Machine-learning estimates, not calculations

estimated r2SCAN+rVV10 gives Pm-3m LiTl(110) on I222 Ag2BaSnS4(001) (remark: this method failed a lab check: work of separation) an interfacial work of separation of 0.8 J/m2.

estimated r2SCAN+rVV10 gives Pm-3n Nb3Pt(100) on I41/a CaWO4(001) (remark: this method failed a lab check: work of separation) an interfacial work of separation of 1.96 J/m2.

estimated r2SCAN+rVV10 gives the La(111) [Fm-3m]/Cu2GeTe3(101) [Imm2] interface an interfacial work of separation of 1.97 J/m2.

estimated r2SCAN+rVV10 gives the Ti3InN(110) [Pm-3m]/PbCl2(100) [Pnma] interface (remark: this method failed a lab check: work of separation) an interfacial work of separation of 2.26 J/m2.

estimated r2SCAN+rVV10 gives the Ag(111) [Fm-3m]/Nb3Sn(111) [Pm-3n] interface an interfacial work of separation of 2.42 J/m2.

estimated r2SCAN+rVV10 predicts that Cmcm TiSi2(021) on I4/mmm TiGa3(112) has an interfacial work of separation of 2.34 J/m2.

estimated r2SCAN+rVV10 predicts that a Pt3Sn(111) coating on Si-ended Mo3Si(110) (remark: this method has passed no lab check, and failed one on pairs that react) has an interfacial work of separation of 3.34 J/m2.

estimated r2SCAN+rVV10 predicts that the MoO3(100) [Pnma]/CdTe(110) [F-43m] interface has an interfacial work of separation of 0.19 J/m2.

estimated r2SCAN+rVV10 gives Fm-3m Cu(111) on Pm-3n Cr3Si(110) an interfacial work of separation of 3.86 J/m2.

estimated r2SCAN+rVV10 predicts that the Nb(110) [Im-3m]/Ir3Si(001) [I4/mcm] interface has an interfacial work of separation of 6.01 J/m2.

estimated r2SCAN+rVV10 predicts that Cr(110) on MoB(110) (α-MoB structure) (remark: this method has passed no lab check, and failed one on pairs that react) has an interfacial work of separation of 3.89 J/m2.

estimated r2SCAN+rVV10 gives the Nb3Pt(111) [Pm-3n]/CoPt(101) [P4/mmm] interface an interfacial work of separation of 4.07 J/m2.